Ag5Zn6Al (C2/m, monoclinic) by ML-DFT-r2SCAN -> real part of the dielectric constant at a wavelength of 633 nm -21.3
Ba2CuSi (P21/m) by ML-DFT-r2SCAN -> real part of the dielectric constant at a wavelength of 633 nm 3.7